Machine-learning estimates, not calculations

- zinc-blende ZnS [F-43m], nearest-neighbour pair of a vacancy left by a missing S atom and Sn at a site normally held by Zn: ML-predicted HSE06 (remark: shallow levels aren't counted) transition level below conduction band (+2/0) 1.49 eV
- wurtzite BeO, nearest-neighbour configuration of an interstitial N atom and the Ca_Be substitutional defect: ML-HSE06 (remark: shallow levels aren't counted) energy of the +3/+2 transition below the conduction band bottom 9.56 eV
- ZrSiO4 [I41/amd], V_Zr vacancy beside a Li atom occupying a Zr site: ML-HSE06 (remark: shallow levels aren't counted) transition level below conduction band (0/-1) 5.31 eV
- SiGe, ordered as zinc blende (the real alloy is random), platinum atom occupying a germanium site next to interstitial fluorine: surrogate HSE06 (remark: shallow levels aren't counted) depth of the +1/-1 level below the CBM 0.74 eV
- c-In2O3, N replacing an O atom paired with Nb on the In site: ML-HSE06 (remark: shallow levels aren't counted) charge transition level (+5/+3) below the conduction band minimum 1.93 eV
- diamond cubic Si [Fd-3m], Pd substituting for Si next to Pd occupying one Si site: surrogate HSE06 (remark: shallow levels aren't counted) CBM-referenced depth of ε(+1/0) 0.87 eV
- zinc-blende GaAs, one Fe atom in place of a host Ga atom next to substitutional Mn on the Ga site: ML-predicted HSE06 (remark: shallow levels aren't counted) -1/-2 transition level relative to the CBM (downward) 0.46 eV
- wurtzite GaN, nearest-neighbour pair of one Li atom in place of a host Ga atom and one Fe atom in an interstitial position: ML-estimated HSE06 (remark: shallow levels aren't counted) E_C − ε(0/-1) 1.12 eV